Machine-learning estimates, not calculations

crystal & symmetry & system & theory & remark & result \\
\hline
wurtzite GaN & P63mc & Sn replacing a Ga atom paired with Sr in place of one Ga atom & ML-estimated HSE06 & shallow levels aren't counted & ε(+1/0) above the valence band maximum 0.36 eV \\
4H-SiC & - & single Ti atom replacing Si with a single Co interstitial as its nearest neighbour & surrogate HSE06 & shallow levels aren't counted & transition level above valence band (+1/0) 2.22 eV \\
monoclinic Ga2O3 & - & single Cr interstitial next to La substituting for Ga & surrogate HSE06 & shallow levels aren't counted & transition level below conduction band (+2/+1) 1.4 eV \\
GaAs & F-43m & Al interstitial carrying total charge 0, zinc-blende & ML-HSE06 & - & migration enthalpy 1.17 eV \\
monoclinic ZrO2 & P21/c & Ba on Zr's site next to Y on Zr's site & ML-predicted HSE06 & shallow levels aren't counted & position of the +2/+1 level above the VBM 0.31 eV \\
monoclinic HfO2 & - & B on Hf's site next to Na on Hf's site & estimated HSE06 & shallow levels aren't counted & transition level above valence band (-2/-4) 2.23 eV \\
silicon & - & Al on Si's site next to Be on Si's site & ML-HSE06 & - & binding energy (positive if they attract) (Al_Si(-1) + Be_Si(-2) + 2 h⁺ → Al_Si–Be_Si(-1)) 0.32 eV \\
alpha-SnO & - & nearest-neighbour pair of the Be interstitial and Cl at a site normally held by O & surrogate HSE06 & - & binding energy for Cl_O(+1) + Be_i(+2) → Cl_O–Be_i(+3) -0.43 eV \\
Al2O3 & - & +3 state of Ta in interstitial configuration, θ-phase & ML-estimated HSE06 & - & diffusion barrier 1.8 eV \\
alpha-Ge & - & Al on Ge's site next to Be on Ge's site & ML-estimated HSE06 & - & fixed-charge binding energy for Al_Ge(-1) + Be_Ge(-2) + h⁺ → Al_Ge–Be_Ge(-2) -0.45 eV \\
fluorite CaF2 & - & Hf at a Ca site paired with an extra, interstitial Cu atom & ML-predicted HSE06 & shallow levels aren't counted & +3/+1 ionization level above the VBM 6.51 eV \\
HfZrO4 & Pc & nearest-neighbor pair of a Li_i interstitial and a Ti_Zr substitution, an ordered alloy & ML-estimated HSE06 & - & binding energy (positive if they attract) (Ti_Zr(0) + Li_i(+1) → Ti_Zr–Li_i(+1)) 0.31 eV \\